Q: What does ML-r2SCAN+U give for BiNiNbO₆ (P4₂nm)?
A: The electron effective mass is 0.64 m0.

Q: What does ML-r2SCAN+rVV10 give for (Au4P2S6F4)(AsF6)2 (P-1)?
A: The electron effective mass is 2.20 m0.

Q: What does ML-r2SCAN+rVV10 give for PdC₁₀N₂H₈F₂Cl₂ (P-1)?
A: The electron effective mass is 7.2 m0.

Q: What does ML-r2SCAN+rVV10 give for O12H8Ti2N4S3 (Pc)?
A: The electron effective mass is 11.2 m0.

Q: What does ML-r2SCAN+U give for PbNiUO₆ (P312)?
A: The electron effective mass is 2.00 m0.

Q: What does ML-r2SCAN give for KTlCdF₆ (P312)?
A: The electron effective mass is 0.79 m0.

Task: estimate the ML-r2SCAN result for NaTiP₂IO₁₀ (C2/m).
Answer: electron effective mass 2.58 m0

Q: What does ML-r2SCAN+rVV10 give for La2LuB3N6 (P-1)?
A: The electron effective mass is 1.16 m0.

Task: estimate the ML-r2SCAN+rVV10 result for LiBaSb (P63/mmc).
Answer: electron effective mass 0.43 m0

Q: What does ML-r2SCAN+rVV10, without spin-orbit coupling, over all directions give for Mg₈Cd₃SnS₁₂ (P1)?
A: The electron effective mass is 0.44 m0.

Q: What does ML-r2SCAN+rVV10 give for C₂₄H₂₄N₂O₁₂ (P-1)?
A: The electron effective mass is 6.8 m0.

Q: What does ML-r2SCAN+rVV10 give for AgAlGeS₄ (I-4)?
A: The electron effective mass is 0.74 m0.

Task: estimate the ML-r2SCAN result for Na₂HgS₂ (P2₁/c).
Answer: electron effective mass 0.45 m0

Task: estimate the ML-r2SCAN+rVV10 result for ordered CsBeAs₀.₅P₀.₅ (P-6).
Answer: electron effective mass 0.66 m0

Q: What does ML-r2SCAN+rVV10 give for C6H16ZnO8 (P21/c)?
A: The electron effective mass is 3.4 m0.

Task: estimate the ML-r2SCAN result for Sr3Al2O3(BO3)2 (P-3m1).
Answer: electron effective mass 0.51 m0

Q: What does ML-HSE06 with spin-orbit coupling where it matters give for Al₄V₂O₁₁ (P2₁/c)?
A: The electron effective mass is 8.2 m0.

Q: What does ML-HSE06 with spin-orbit coupling where it matters, over all directions give for ordered Mg₂.₅Zn₀.₅Al₀.₇₅Ga₅.₂₅Sb₈ (P1) (carriers: electrons)?
A: The electron effective mass is 0.090 m0.

Q: What does ML-r2SCAN give for Ba2TiO4 (Fmm2)?
A: The electron effective mass is 0.98 m0.

Task: estimate the ML-HSE06 with spin–orbit coupling result for Bi₃CrGe₂Se₈ (C2/m).
Answer: electron effective mass 0.49 m0

Q: What does ML-r2SCAN+rVV10 give for CsAgCaCl₄ (P2₁/m)?
A: The electron effective mass is 0.50 m0.

Task: estimate the ML-r2SCAN+rVV10 result for Cu(H₂AsO₂)₂ (P2₁/c).
Answer: electron effective mass 17.5 m0

Task: estimate the ML-r2SCAN+U result for BaMnOsO₆ (P312).
Answer: electron effective mass 3.6 m0

Task: estimate the ML-r2SCAN result for Ra4Bi2O9 (P-1).
Answer: electron effective mass 0.49 m0

Q: What does ML-r2SCAN+rVV10 give for C₄H₈Br₂HgN₈ (P2₁/c)?
A: The electron effective mass is 1.38 m0.

Task: estimate the ML-r2SCAN result for Co2VO5 (Pnnm).
Answer: electron effective mass 6.1 m0

Task: estimate the ML-r2SCAN+rVV10 result for Sr₂HfSe₄ (Pbam).
Answer: electron effective mass 0.60 m0

Q: What does ML-r2SCAN give for KSrCrS₃ (Cccm)?
A: The electron effective mass is 1.58 m0.

Q: What does ML-r2SCAN+rVV10 give for C₉Cl₆Br₃Ni (P-1)?
A: The electron effective mass is 7.5 m0.

Task: estimate the ML-r2SCAN+U result for NiTi(PO₄)₂ (P2₁/m).
Answer: electron effective mass 13.5 m0

Task: estimate the ML-r2SCAN result for Pb₅(AsO₄)₃F (P2₁).
Answer: electron effective mass 1.04 m0

Q: What does ML-HSE06 with spin-orbit coupling where it matters, over all directions give for SrYSi₄N₇ (P6₃mc)?
A: The electron effective mass is 0.47 m0.